GaMg3Sr (P21/m, #11); ML-r²SCAN; enthalpy of formation: -0.18 eV per atom
B-Al-O glass (cation ratio B:Al = 56:44); ML-r²SCAN with HSE06's shift (remark: a learned potential made the glass; this method failed a lab check); estimated optical band gap (Tauc): 6.88 eV